All values below are estimates from a machine-learned model of what the named method would give, not calculations or measurements. Some random noise has been added.

Note that the ML-DFT-HSE06 Eb for neutral defects (energy released on pairing) for H at the Ge position neighboring Cd at the Ge position in zinc-blende Si0.5Ge0.5 (an ordered alloy) is about 1.5 eV.
For a system consisting of an antimony substitutional on arsenic next to interstitial niobium (Sb$_{As}$–Nb$_{i}$) in cubic GaAs, the ML-DFT-HSE06 binding energy of the complex (isolated defects minus complex) for neutral defects is 0.18 eV.
With ML-DFT-r2SCAN, the interfacial segregation energy (energy at the preferred interface site, taking the semiconductor interior as zero) for the scandium interstitial located at the Si(111)/PdH boundary (remark: an idealized interface) is -3.7 eV.
[ML-DFT-HSE06] The E_bind for neutral pair from neutral constituents (positive = bound) for Ti on a lattice site adjacent to a Hf interstitial (Ti(Ge)–Hf(i)) in diamond-cubic germanium (Fd-3m) is 1.47 eV.
Method: ML-DFT-HSE06; property: E_bind (isolated defects minus complex) for neutral defects; structure: the complex formed by a rhenium atom occupying a hafnium lattice site and a boron atom occupying a hafnium lattice site in HfO2 (Pca21, no. 29); value: 1.2 eV.
Going by ML-DFT-HSE06, the binding energy (positive if they attract) (between neutral defects) for a Hf vacancy defect neighboring a substitutional Bi impurity at the Hf site in monoclinic HfO$_{2}$ (#14) should be 3.2 eV.
If ML-DFT-HSE06 is used for a Pt–Ru defect pair (Pt_Ge–Ru_i) in zinc-blende Si0.5Ge0.5 (No. 216, an ordered alloy), the resulting binding energy of the complex (neutral defects, > 0 is attractive) is 1.6 eV.
Turning to the Pt_Ga-Sr_Ga complex in gallium monoarsenide, the ML-DFT-HSE06 binding energy (positive if they attract) (between neutral defects) amounts to about 0.48 eV.
In this work, the work of separation (relaxed separated slabs minus the joined interface, per unit area, with the impurity on its preferred side) for the Mg(0001)-on-B-terminated ScB2(11-21) (aluminium diboride structure) interface carrying an amount of oxygen equivalent to 1.21 ML (remark: this method has passed no lab check, and failed one on pairs that react) at the ML-r2SCAN+rVV10 level is 2.7 J/m^2.
For a system consisting of the indium-on-Ge substitution where BaSi meets Ge(111) (remark: an idealized interface), the ML-DFT-r2SCAN segregation energy (dopant energy at the best interface site minus that inside the semiconductor) is -1.05 eV.
